| Formula | Space group | Case | Theory | Result |
|---|---|---|---|---|
| Y6C2NTe3 | C2/m | - | ML-r2SCAN | states at Fermi level with spin-orbit coupling 0.243 per eV per atom |
| Hf₆Pt₇Ga₁₆ | P4/mmm | - | ML-r2SCAN | Poisson ratio 0.336 |
| VSeS | R3̄m | - | ML-r2SCAN+rVV10 | elastic constant (C13) 16 GPa |
| Sr₂Rh₄SnTe₃ | P4̄m2 | - | ML-r2SCAN | reflectance (550 nm) 45.4 % |
| Cr₈W₃SO₂₄ | Pm | - | ML-r2SCAN | elastic constant (C11) 264 GPa |
| Fr₂LiZrOF₅ | I4mm | - | ML-r2SCAN + SOC | valence spin splitting 0.46 meV |
| CoThSe3 | Cmcm | at 300 K | ML-r2SCAN | four phonon percent of heat carrying phonons scattering 12.3 |
| Sr₃Mg₉As₈ | Ia3̄ | - | ML-r2SCAN | highest longitudinal phonon frequency at gamma 318 cm-1 |